Estimates, from a fitted model

Table. ML-estimated fundamental gap [eV].
CeHRu₂S₅, 0.64
NiC₂S₁.₇Cl₀.₃N₂, 2.58
Al1.88Ga0.12S3, 3.74
ErSrAsO, 1.78
Zn₀.₉Sb₀.₁H, 2.70
AsPO, 2.42
sodium indium gallium telluride NaIn₀.₇₅Ga₀.₂₅Te₂, 1.44
Bi₃PSe₂O₁₁, 3.67
CeH₆C₃O₉, 3.90
RbTeAsO₅, 3.95
Ba2Ca2Bi4O10, 2.99
dysprosium cadmium arsenide DyCd₃As₃, 0.53
In₀.₂₁CuS₂Al₀.₇₉, 2.81
potassium copper bromide K₂CuBr₄, 1.70
V₂SnO₆F₂, 2.83
Zn₄AgB₃O₉, 3.09
PdSb₂O₄, 1.67
Na2SeO6H4, 5.28
Cs3Ta1.85Br0.15PS11 [P21/c], 2.14
Rb₂GeTe₃, 1.20
GePb₀.₂Cd₀.₈Se₂, 1.37
EuS₀.₉₂Te₀.₀₈, 1.73
cadmium magnesium telluride Cd₀.₉Mg₀.₁Te, 1.71
palladium triphosphide [Pnma], 0.82